crystal & space group & theory & bulk modulus [GPa] \\
\hline
WRh6Sb & Pmm2 & ML-r2SCAN & 263 \\
U₂AsN₂ & P-3m1 & ML-r2SCAN & 138 \\
ZrPdZn & I4mm & ML-r2SCAN & 141 \\
Mg₂ZrSn(CrO₄)₆ & R3 & ML-r2SCAN & 27.3 \\